Machine-learning estimates, not calculations

According to surrogate r2SCAN+rVV10, the orthorhombic PtGe (011)/rhombohedral SrZrN2 (10-14) interface (remark: this method failed a lab check: work of separation) has a separation work of 1.4 J/m².
According to surrogate r2SCAN+rVV10, the orthorhombic NiSi (011)/tetragonal NbP (001) interface has a separation work of 4 J/m².